K2Sn(SH)6 (space group R-3) was studied in ML-r2SCAN+rVV10, where its isotopically pure average lattice thermal conductivity at 300 K (r2SCAN, BTE) equals 1.0 W m⁻¹ K⁻¹.

Within ML-HSE06 hybrid DFT, LaSnGePt (space group Fm-3m, cubic) is found to have an estimated energy band gap of 0.0 eV.

melt-quenched amorphous Ge0.33Te0.3Si0.2Sb0.17 was studied in ML-r2SCAN with HSE06's shift (remark: a learned potential made the glass; this method failed a lab check), where its estimated optical band gap (Tauc) equals 0.5 eV.

The (212) facet of UPd2Ga (space group P4/mmm, tetragonal) was studied in ML-DFT (PBEsol), where its work function Φ equals 3.8 eV.

The (Nb_As + As_Nb) defect complex in NbAsF10 (space group P-1, triclinic) (charge: 0) was studied in ML-r2SCAN+rVV10, where its site-exchange energy for two neighboring atoms equals 0.6 eV.

Within ML-r2SCAN meta-GGA, Lu2Sn2O7 (space group C2/m) is found to have an ε_s of 10.

K3NiMn3S8 (space group R-3m, rhombohedral) was studied in ML-HSE06 hybrid DFT, where its estimated energy band gap equals 0.0 eV.

Within ML-r2SCAN meta-GGA, Ce3ZnAs3S3 (space group Cmc2_1, orthorhombic) is found to have a plasma frequency ω_p of 1.6 eV.

SrZr3C2N2 (space group R-3m) was studied in ML-r2SCAN meta-GGA, where its room-temperature resistivity equals 46 micro-ohm cm.

the MgS–InP heterointerface, (001) orientation, at the in-plane lattice constant of GaAs was studied in ML-HSE06+SOC (remark: this method failed a lab check), where its valence band offset ΔE_v (positive if lower in InP) equals -2.2 eV.

Within ML-RPBE, the (100) facet of Zn9In15GaAg5 (space group P2_1, monoclinic) is found to have an adsorption energy of atomic oxygen at the GGA-RPBE level of 0.4 eV.

Within ML-r2SCAN meta-GGA, Sr3Al4O9 (space group R-3) (remark: without LO-TO splitting) is found to have a highest phonon wavenumber at q = 0 (without LO–TO splitting) of 915 cm-1.

Ibam Ti6Ge5(010) on P63mc AlN(11-20) was studied in ML-r2SCAN+rVV10 with HSE06 band edges (remark: this method failed a lab check), where its barrier height Φ_Bn equals 2.5 eV.

La2NiGaO6 (space group Pc) was studied in ML-r2SCAN+U, where its bulk modulus B_0 equals 169 GPa.

the SrxPb1−xSnO3 (x = 0.5)–BaxCa1−xZrO3 (x = 0.5) heterointerface, (001) orientation, at the in-plane lattice constant of SrSnO3 was studied in an ML model of a dielectric-dependent hybrid+SOC (remark: this method failed a lab check), where its valence band offset ΔE_v (positive if lower in Ba0.5Ca0.5ZrO3) equals 1.0 eV.

The (201) surface of K2Al2TeS3 (space group C2) was studied in ML-r2SCAN meta-GGA, where its surface energy per unit area equals 0.4 J/m2.